Surrogate-model predictions

formula, functional, remark, work of separation [J/m²]
tetragonal MnF2(100) grown on scheelite-type CaZnF4(112), surrogate r2SCAN+rVV10, -, 0.9
fcc Al(111) grown on cubic CdSe(111)A, surrogate r2SCAN+rVV10, this method failed a lab check: work of separation, 0.8
α-Po(100) grown on rhombohedral ZnSnF6(01-12), surrogate r2SCAN+rVV10, this method failed a lab check: work of separation, 0.4
L12 VRh3(110) grown on cubic CdS(110), surrogate r2SCAN+rVV10, this method failed a lab check: work of separation, 2
Ir(001) bonded to In2O3(11−20) (corundum type), surrogate r2SCAN+rVV10, this method failed a lab check: a work of adhesion's change between two substrates, 2.1
β-WP2(111) grown on hexagonal Pt2Si3(0001), surrogate r2SCAN+rVV10, -, 2.3
L12 NbIr3(111) grown on tetragonal Na2HgO2(110), surrogate r2SCAN+rVV10, this method failed a lab check: work of separation, 2.3
rock-salt TbAs(100) grown on hexagonal Y5Ge3(10-10), surrogate r2SCAN+rVV10, -, 1.8